Machine-learning estimates, not calculations

## quartz-type GeO2, nearest-neighbour pair of a single F atom replacing O and one Ni atom in an interstitial position
ML-HSE06 results
remark: shallow levels aren't counted
position of the +2/+1 level above the VBM: 1.51 eV

## Hf0.5Zr0.5O2 in hafnia's polar orthorhombic form, with Hf and Zr in alternate (001) planes, Ca on Zr's site next to Ge on Hf's site
ML-predicted HSE06 results
remark: shallow levels aren't counted
(0/-2) level measured from the valence band maximum: 1.38 eV

## rhombohedral LaAlO3, Mg substituting for Al and B occupying one La site side by side
surrogate HSE06 results
remark: shallow levels aren't counted
energy of the +1/0 transition above the valence band top: 0.67 eV

## polar orthorhombic HfO2, Be on the Hf sublattice immediately neighbouring N at a site normally held by O
ML-predicted HSE06 results
remark: shallow levels aren't counted
location of ε(-1/-2) above the valence band edge: 2.73 eV

## α-Al2O3, substitutional Ga on the O site paired with one As atom in place of a host O atom at nearest-neighbour distance
ML-estimated HSE06 results
remark: shallow levels aren't counted
ε(-1/-2) above the valence band maximum: 5.09 eV

## wurtzite AlN (space group P63mc), In atom occupying an Al site beside Hf substituting for Al
ML-estimated HSE06 results
remark: shallow levels aren't counted
energy of the +1/0 transition above the valence band top: 4.78 eV

## cubic Y2O3, interstitial Fe as a nearest neighbour of Mg on the Y sublattice
ML-HSE06 results
remark: shallow levels aren't counted
+2/+1 level, VBM-referenced: 1.77 eV

## anatase TiO2, nearest-neighbour pair of C occupying one O site and the Ti vacancy
surrogate HSE06 results
remark: shallow levels aren't counted
energy of the +2/0 transition above the valence band top: 2.98 eV

## zinc-blende InP (space group F-43m), P on In's site next to interstitial Be
estimated HSE06 results
remark: shallow levels aren't counted
+2/0 charge-state transition energy above the VBM: 1.17 eV

## ZB GaAs, extra F atom between lattice sites and one Zn atom in place of a host Ga atom side by side
ML-estimated HSE06 results
remark: shallow levels aren't counted
ε(0/-2) − E_V: 0.61 eV

## wurtzite ZnO, fluorine at an oxygen site beside carbon on the oxygen site
ML-estimated HSE06 results
remark: shallow levels aren't counted
position of the +3/+1 level above the VBM: 0.38 eV

## ZrSiO4 (space group I41/amd), nearest-neighbor pair of Te substituting for O and As replacing an O atom
estimated HSE06 results
remark: shallow levels aren't counted
E(+3/+2) − E_VBM: 2.01 eV